Estimates from a network trained on simulations for real and hypothetical materials

With ML-r²SCAN, we obtain for a (001)-oriented Sc2ThO5 surface in C2/c, No. 15 a VBM depth below vacuum of 5.71 eV.